Neural-network predictions for known or invented materials (not simulated directly).

Calculations on MgPNS2 (Fddd, No. 70) with ML-r²SCAN yield an ε_elec from r2SCAN of 4.3.
Calculations on Y2CdSe4 (Fd-3m) with ML-HSE06 yield an ion-clamped dielectric constant of 6.1.
Calculations on Ba2Sr4Cu3Ge6O21 (P-421m, No. 113) with ML-HSE06 yield an ion-clamped dielectric constant of 3.1.
With ML-r2SCANh, we obtain for CuGaGe2NP3 (P1, No. 1) an ion-clamped dielectric constant of 10.
With ML-r²SCAN, we obtain for Tl2PbF4 (Pnma) an ion-clamped dielectric constant of 3.7.
With ML-HSE06, we obtain for Ag2Ti2O5 (C2/m, No. 12) an ion-clamped dielectric constant of 5.0.
With ML-r²SCAN, we obtain for RbInW2O8 (P-3m1, No. 164) an ε_elec from r2SCAN of 2.7.
With ML-HSE06, we obtain for Mg2P2O7 (C2/c) an ion-clamped dielectric constant of 2.5.
With ML-HSE06, on the structure from r2SCAN+U, we obtain for Li3FeTi4O12 (C2, No. 5) an ion-clamped dielectric constant of 5.5.
Calculations on quadruple perovskite Cs4Bi2CdCl12 with ML-r2SCAN and r2SCAN+rVV10 yield an ion-clamped dielectric constant of 3.2.
Calculations on Sr2BeSi2O7 (P-421m, No. 113) with ML-r²SCAN yield an ion-clamped dielectric constant of 2.8.
Calculations on CaTeS3 (Pnma) with ML-r2SCAN and r2SCAN+rVV10 yield an ion-clamped dielectric constant of 6.6.